Estimates, from a fitted model

Table. ML-estimated atomic volume Ω [Å³].
HoMoBrO4 is 17.41
Cu4As4H7Ru2O18 is 11.04
NaSr2In(CN2)4 (C2/c) is 14.37
BiTeRhF6 is 15.98
NaAuOF2 is 14.13
Rb3TbB2O6 is 16.28
Li4SN2O2 is 11.21
La2Sb6Sn7 is 28.9
ErTlO2 is 16.67
LiBWO5 is 11.14
Ni4P6Ru3 is 12.67
K3Nb2Se11 is 28.7
K2VH7 is 12.97
Eu2W5O13 is 12.61
SrCo0.9Ni0.1S2 is 21.1
GaGe4H16N2Cl4 is 13.70
H2Pd3Se3O10 is 13.93
ZnGa2Br8 is 32.0
BaGd2Se4 is 28.6
ZrIn16 is 25.5
Rb5PrSeCl12 is 31.1
LiCoTe is 17.97
HoFe2Si2 is 15.13
CsC4O3Cl2H4Br is 16.15